Approximate values from a learned model.

compound; symmetry; method; bulk modulus B0 [GPa]
Ba6CeO8; Fm-3m, cubic; ML-r²SCAN+rVV10; 76
Ag3Ba6Mg4Rh4Sn; P3m1, trigonal; ML-r²SCAN; 34.3
Ca3YGa4; P4/mmm; ML-r²SCAN; 47.0
Al2CMg3; P4/mmm, tetragonal; ML-r²SCAN; 73
Cd2FSb; I-42d, tetragonal; ML-r²SCAN; 44.5
Mo3Pa; P4/mmm, tetragonal; ML-r²SCAN; 206
Ca2Zn6Sn3; P-62m; ML-r²SCAN; 56
Ca2AgGa7; P4mm; ML-r²SCAN; 64